A machine-learned model estimated all of the following values to approximate the stated functional; they are not calculations or measurements. Some random noise has been added.

The ML-predicted r2SCAN value of the segregation energy (negative when the best interface site is more stable than a site inside the semiconductor) for the Be_Si substitutional defect at the interface between vanadium nitride (rock salt) and silicon (110) (remark: an idealized interface) is -2.42 eV.
Next is an interstitial Cu atom at the SiGe (001) face beneath a layer of bismuth (remark: an idealized interface), where ML-predicted r2SCAN puts the segregation energy at about -0.7 eV.
Applied to a single S interstitial at the interface of silicon (110) with an overlayer of tantalum monoboride (relaxed from COD 2310099) (remark: an idealized interface), ML-predicted r2SCAN gives the segregation energy (minimum dopant energy over interface sites minus its energy within the semiconductor) as about -1.46 eV.
For reference, the ML-predicted HSE06 trap binding energy (last interstitial only, all species neutral, positive if trapped) for a vacancy decorated with three P on adjacent substitutional sites in diamond-cubic Ge (Fd-3m) with the vanadium interstitial attached is 3.9 eV.
In the ML-predicted HSE06 description of Moᵢ-Hfᵢ in GaP, the pair binding energy for neutral defects (isolated defects minus complex) is about 1.4 eV.
The ML-predicted r2SCAN result for the relaxed separation work (lower of the values for leaving the impurity on the film or on the substrate) of an interface holding C at 0.75 monolayer coverage between silver (111) and Ta-terminated tantalum nitride (10-11) (tungsten carbide structure) (remark: not checked against measurements) is 1.3 J m-2.
The ML-predicted r2SCAN prediction for the segregation energy (energy change on moving the dopant from inside the semiconductor to its most stable interface site) of the Cl_i defect in the interfacial region of Al2Si2O7/germanium (001) (remark: an idealized interface; a learned potential made the glass) is -2.2 eV.
Estimated binding energy (positive if they attract) (between neutral defects) for H on Ge's site next to interstitial Pt in diamond-cubic Ge (Fd-3m) (ML-predicted HSE06): about 3.16 eV.
For a niobium interstitial adjacent to a ruthenium interstitial in sinoite (disilicon dinitride oxide), the binding energy (neutral defects, energy cost of separating the pair) expected from ML-predicted HSE06 is 2.7 eV.
